Approximate values: calculated results with some random noise added.

The approximate r²SCAN+rVV10 with HSE06 band edges prediction for the Schottky barrier to the conduction band of the rhombohedral PdCoO2(01-12)/orthorhombic AgCu2PS4(110) interface (remark: this method failed a lab check: a barrier's change between two metals on one substrate) is about 1.8 eV.
We report the approximate HSE06 pair binding energy (> 0 is attractive) for Fermi energy at the valence band edge for the complex formed by a Hf-on-Al substitution and a Ge-on-Al substitution (Hf_Al–Ge_Al) in wurtzite AlN (P6_3mc) as -0.6 eV.
For As in place of Ge or Si at the interface of Si0.5Ge0.5 on Ge(001) (1.55×10¹⁴ per cm²) (remark: the alloy is an ordered stand-in), approximate HSE06 gives the dopant segregation energy (interface minus Ge bulk) as about -0.2 eV.
For the complex formed by a Zr-on-Y substitution and a Ca-on-Y substitution (Zr_Y–Ca_Y) in cubic Y2O3 (Ia-3), the (2-/1-) defect level above the top of the valence band at the approximate PBE0 level of theory is 5.8 eV.
The ΔE_seg (In0.5Al0.5As bulk → interface) obtained with approximate HSE06 for N in place of As or P at the interface of In0.5Al0.5As on InP(001) (1.43×10¹⁴ per cm²) is about 0.2 eV.
Property: valence-band edge of the first layer above that of the second layer; system: the junction between Mg0.0625Zn0.9375Se and Ge, strained to GaAs (110); approximate HSE06 + spin-orbit coupling value: -1.6 eV.
Next is Cl on O's site next to Mg on Al's site in alpha-Al2O3 (R-3c), where approximate HSE06 puts the pair binding energy (> 0 is attractive) for neutral defects at about 7.9 eV.
If approximate r²SCAN+rVV10 with HSE06 band edges is used for GeS on HfS2, the resulting conduction-band edge of the top layer above that of the bottom layer is about 1.8 eV.
Here the interface separation energy for hexagonal MoSe2(0001) deposited on cubic CdSe(111)A is given by approximate r²SCAN+rVV10 as about 0.34 J m⁻².
Question: For migration of the Al interstitial in trigonal SiO2 (P3_221, α-quartz, singly positive), what is the three-dimensional diffusion barrier (upper limit) in approximate r2SCAN? Answer: 2.50 eV.
Here the pair binding energy (> 0 is attractive) for neutral defects for the complex formed by a Si-on-La substitution and a Si-on-La substitution (Si_La–Si_La) in A-La2O3 is given by approximate HSE06 as about 1.09 eV.
Note that the approximate r2SCAN lowest energy found relative to the nearest-neighbour configuration for defects 4.49 Å apart in charge state -2 for N on O's site next to Y on Hf's site in monoclinic HfO2 (P21/c) is about -0.22 eV.
Applied to the interface between Al0.7Zr0.3O1.2N0.3 and 4H-SiC (remark: a learned potential made the glass; this method failed a lab check: barrier for electrons), approximate r²SCAN with hybrid band edges gives the electron injection barrier as about 0.8 eV.
The approximate HSE06 result for the pair binding energy (> 0 is attractive) for neutral defects of the complex formed by a Mg-on-Hf substitution and a C-on-O substitution (Mg_Hf–C_O) in monoclinic ordered Hf0.5Zr0.5O2 (Pc, an ordered alloy) (remark: the host may rearrange around Mg_Hf(0)) is 5.09 eV.
The approximate HSE06 number for the pair binding energy (> 0 is attractive) for neutral defects of La on Hf's site next to W on Hf's site in HfZrO4 (Pc, an ordered alloy) is 3.02 eV.
Here the energy at the top of the highest solute-atom jump for Va_Ta-mediated Pd_Ta diffusion in cubic Ta (Im-3m, bcc) is given by approximate r2SCAN as 0.57 eV.
